We used a machine-learned model to estimate what the named method would give for every value below; these are not calculations or measurements. Some random noise has been added.

For the segregation energy (final minus initial energy as the dopant leaves the semiconductor interior for the best interface site) for an interface between V₃Ge (relaxed from COD 1538974) and Si (111) containing an extra copper atom between lattice sites (remark: an idealized interface), the estimated r2SCAN value is about -1.6 eV.
According to estimated r2SCAN, the interfacial dopant segregation energy for one tungsten atom in an interstitial position located at the Si (100)/RuZn₃ (relaxed from COD 7007706) boundary (remark: an idealized interface) equals about -2.5 eV.
Checked the estimated r2SCAN interfacial segregation energy (energy at the preferred interface site, taking the semiconductor interior as zero) for Sc on Ge (100) with a substitutional aluminum atom at the interface (remark: an idealized interface) and got -0.8 eV.
The short answer is that the estimated r2SCAN segregation energy for one boron atom in an interstitial position placed at the Pd (fcc)-on-Si (110) interface (remark: an idealized interface) is about -2.9 eV.
The estimated r2SCAN value of the segregation energy for the aluminum interstitial at the interface between YZn₃ and Si (110) (remark: an idealized interface) is -1.9 eV.
The estimated r2SCAN functional places the segregation energy per atom (most stable interface position minus a position inside the semiconductor) for a single scandium interstitial at the interface that SiGe (110) forms with NiSi (remark: an idealized interface) at -1.9 eV.
Modelling bismuth on the Si sublattice at the boundary between Si (100) and a film of Mg₀.₈Al₀.₂O₁.₁ (remark: an idealized interface; a learned potential made the glass) with estimated r2SCAN, one finds that the solute segregation energy (energy with the dopant at its preferred interface site less that with it in the semiconductor) is -0.43 eV.
The estimated r2SCAN functional places the dopant segregation energy (positive if the dopant prefers the semiconductor interior to every interface site) for substitutional tellurium on the Si site at the junction of TiGe₂ (C54) and Si (111) (remark: an idealized interface) at about -0.8 eV.
For the segregation energy (dopant energy at the best interface site minus that inside the semiconductor) for the Sc_i defect at the interface that Ge (111) forms with Ag (remark: an idealized interface), the estimated r2SCAN value is -1.3 eV.
Evaluating the best-site segregation energy for the Ti₂Pd (relaxed from COD 1522585)/Si (110) interface with one chromium atom in an interstitial position (remark: an idealized interface) with estimated r2SCAN gives -2.3 eV.
Estimated r2SCAN predicts the segregation energy (final minus initial energy as the dopant leaves the semiconductor interior for the best interface site) for an interstitial palladium atom where Os (hcp) meets Ge (100) (remark: an idealized interface) to be about -1.7 eV.
If estimated r2SCAN is used for carbon at an interstitial site at the interface of TaYO₄ on Si (100) (remark: an idealized interface; a learned potential made the glass), the resulting segregation energy (final minus initial energy as the dopant leaves the semiconductor interior for the best interface site) is -0.7 eV.
With the estimated r2SCAN functional, the segregation energy per atom (most stable interface position minus a position inside the semiconductor) for the Sn/SiGe (110) interface with substitutional indium (remark: an idealized interface) works out to -1.0 eV.
System: an interstitial ruthenium atom at the plane of contact between Ir and Si (111) (remark: an idealized interface); functional: estimated r2SCAN; segregation energy (energy change on moving the dopant from inside the semiconductor to its most stable interface site): -1.1 eV.
The short answer is that the estimated r2SCAN solute segregation energy (energy with the dopant at its preferred interface site less that with it in the semiconductor) for the boron-on-Si substitution at the boundary between Si (100) and a film of Ho₂Si₂O₇ (remark: an idealized interface; a learned potential made the glass) is -0.3 eV.
Turning to the Pd₂Si (Fe2P type)/SiGe (110) interface with an interstitial carbon atom (remark: an idealized interface), the estimated r2SCAN segregation energy (best interface site versus semiconductor bulk, negative values favour pile-up) amounts to -2.53 eV.
Note on the MoSi₂ (MoSi2 type)/Ge (110) interface with the S_i defect (remark: an idealized interface): bulk-to-interface segregation energy with estimated r2SCAN is about -1.8 eV.
